Properties predicted by machine learning for real and hypothetical materials

| Compound | Symmetry | Case | Functional | Remark | Result |
|---|---|---|---|---|---|
| WTi2S6 | P-6m2 | - | ML-r²SCAN+rVV10 | without LO-TO splitting | highest phonon wavenumber at q = 0 (without LO–TO splitting) 426 1/cm |
| NaSm₃SiS₇ | P6₃, no. 173 | (0001) surface | ML-r²SCAN | 4f levels left out | ionization potential (IP) 5.2 eV |
| CoBi3Sb9Mo3 | P-4m2 | - | ML-r²SCAN | - | modulus of rigidity 51 GPa |
| BiPO₄ | I4₁/a, no. 88 | (001) surface, from the bulk band edges | ML-HSE | - | ionization potential (IP) 8.3 eV |
| Hf2TiO5 | Pnma | - | ML-r²SCAN+U | without LO-TO splitting | highest phonon wavenumber at q = 0 (without LO–TO splitting) 721 1/cm |
| NiZn on amorphous ZrO2 with 4.5 O/nm² between them | - | - | ML-r²SCAN | a learned potential made the glass | W_sep (unrelaxed) 2.9 J m-2 |
| β-Al₁.₅Ga₀.₅O₃/β-Al₀.₇₅Ga₁.₂₅O₃ heterojunction, coherently strained to (001)-oriented β-Al₀.₇₅In₀.₂₅GaO₃ | - | - | an ML model of a dielectric-dependent hybrid+SOC | this method failed a lab check | CBO (β-Al₀.₇₅Ga₁.₂₅O₃ − β-Al₁.₅Ga₀.₅O₃) -0.6 eV |
| film of cubic Au(100) on orthorhombic CaZrO₃(100) | - | - | ML-r²SCAN+rVV10 with HSE06 band edges | this method failed a lab check | electron Schottky barrier 2.4 eV |
| KAgS | Ccc2 | (100) surface | ML-r²SCAN | - | ionization potential (IP) 4.0 eV |
| LiHf₂Al₃ | R3̄m, no. 166 | (0001) surface | an ML model of the study of adsorption in HSE06 (starting from r²SCAN's structures) | - | energy of sulfur adsorption with the Heyd–Scuseria–Ernzerhof (HSE06) functional -2.8 eV |
| amorphous Ba₀.₄₅Ge₀.₄₂W₀.₀₇Mg₀.₀₆Ox | - | - | ML-r²SCAN with HSE06's shift | a learned potential made the glass; this method failed a lab check | estimated Tauc band gap 4.7 eV |
| Sr₄Ca₃Au₂ | C2/m, no. 12 | - | ML-r²SCAN | - | bulk modulus 19 GPa |
| stack with a mixed oxide of cerium (50%) and gadolinium (50%) between amorphous SiO₂ and amorphous HfO₂ | - | - | ML-r²SCAN | a learned potential made the glass; this method failed a lab check; the HfO2 is largely crystalline | Vt shift -0.47 V |
| GaN | P6₃mc, no. 186 | interstitial N | ML-r²SCAN | further charges may be stable | acceptor ionization energy (0/-1) 2.5 eV |
| β-Al₁.₅In₀.₅O₃/β-Al₁.₂₅Ga₀.₇₅O₃ heterojunction, coherently strained to (001)-oriented β-Al₁.₅In₀.₂₅Ga₀.₂₅O₃ | - | - | an ML model of a dielectric-dependent hybrid+SOC | this method failed a lab check | VBO (β-Al₁.₅In₀.₅O₃ − β-Al₁.₂₅Ga₀.₇₅O₃) 0.0 eV |
| La₉Y₃Zn₄Ir₄ | Pm, no. 6 | - | ML-r²SCAN | - | plasma energy ħω_p 1.8 eV |
| ZnP₂S₆ | C2/c, no. 15 | Cl on the S site, at the allowed chemical potentials that minimize its formation energy | ML-r²SCAN with HSE06 band edges | further charges may be stable | formation energy with the Fermi level at midgap 1.2 eV |
| BaB₂Se₄ | Cccm, no. 66 | - | ML-r²SCAN | - | modulus of rigidity 20 GPa |
| B₁₃H₁₀Cl₂N₂O | C2/c, no. 15 | - | ML-r²SCAN+rVV10 | - | average electron effective mass 5 m₀ |
| crystalline HfTi on amorphous Al2O3 | - | - | ML-r²SCAN | a learned potential made the glass | W_sep (unrelaxed) 4.3 J m-2 |
| ordered MgTe₀.₂Se₀.₈ | I4̄m2, no. 119 | (100) surface | ML-r²SCAN+rVV10 | - | surface energy 0.6 J m-2 |
| KTaO3/Ba0.5Sr0.5Hf0.75Ti0.25O3 on YInO3(001) | - | - | an ML model of a dielectric-dependent hybrid+SOC | this method failed a lab check | CBO (Ba₀.₅Sr₀.₅Hf₀.₇₅Ti₀.₂₅O₃ − KTaO₃) 0.8 eV |
| CuAl₅Se₄S₄ | C2, no. 5 | (100) surface | ML-r²SCAN | - | ionization potential (IP) 5.6 eV |
| BiIn31O48 | R3 | - | ML-r²SCAN | - | mh* 8 m₀ |